Estimates for ideal, clean interfaces

Pm-3m LuMg(111) on P63/mmc WS2(0001) was studied in estimated r2SCAN+rVV10 (remark: this method failed a lab check: work of separation), where its separation work equals 1.4 J/m^2. cubic Pd(111) on top of tetragonal TaAs(001) was studied in estimated r2SCAN+rVV10, where its separation work equals 5.4 J/m^2.